At the ML-DFT (r2SCAN) level, Co4CrNb8Ti2 (space group F-43m) shows a transport spin polarization of 1 %.
According to ML-DFT (r2SCAN), Li5NbO4 (space group P1) has a cohesive energy per atom of 4.7 eV per atom.
At the ML-DFT (r2SCAN) level, MgPdSnY (space group F-43m) shows a bulk resistivity × electron mean free path of 15 ×10⁻¹⁶ Ω m².
According to ML-DFT (r2SCAN), the (110) facet of F4KMo (space group P4/mbm) has a height of occupied surface states above the valence-band maximum (VBM) of 0.43 eV.
At the ML-DFT (r2SCAN) level, PtSb2Sn2 (space group R-3m) shows an imaginary part of the dielectric function at 633 nm of 29.
According to ML-r2SCAN shifted to the HSE06 gap, Se9Si5 (space group P63/m) has a birefringence Δn at long wavelengths of 0.13.
At the ML-r2SCAN+rVV10 level, GeHfSe4 (space group C2/m) shows a spectral width of the indefinite-permittivity range of 0.03 eV.
At the ML-r2SCAN+U+rVV10 shifted to the HSE06 gap level, Br16Cl6Li12Ni5 (space group C2/c) shows a theoretical maximum power conversion efficiency of a 0.5 μm thick solar cell from direct absorption of 0 %.
At the ML-DFT (r2SCAN) level, C4ScSi2 (space group P21) shows a volume of 11 Å3/atom.
According to ML-DFT (r2SCAN), AgGaTe5Zn3 (space group P1) has a pressure coefficient of the band gap dE_g/dP of 83 meV/GPa.
According to ML-DFT (r2SCAN), C7H17NO7S (space group P-1) has a negative ratio of transverse to axial strain of 0.30.
According to ML-DFT (r2SCAN), Al2MnNb (space group P4/mmm) has a spin polarisation P(EF) of -6 %.